A fitted model's guesses for materials that may not exist (not simulated directly).

1. PtK2Te2 (Immm, orthorhombic), fluorine replacing tellurium: an ML model of the study of a defect (r2SCAN, against HSE06's band edges, with one trapped carrier's self-interaction removed) (remark: further charges may be stable) mid-gap defect formation energy in the most favourable chemical-potential limit 2.2 eV